Machine-learning estimates for possibly hypothetical materials

N4 Th1 Zr2 (No. 62) by ML-DFT (r2SCAN) → volume 13.6 Å³/atom
Ba2NiBiN (P4/mmm) by ML-r2SCAN+rVV10 → volume 26.6 Å³/atom